Estimated by a model fitted to DFT

{"formula": "monoclinic HfO2", "case": "I on O's site next to Re on Hf's site", "xc": "estimated HSE06", "binding energy of the complex formed via I_O(+3) + Re_Hf(+3) → I_O–Re_Hf(+6) [eV]": -1.46}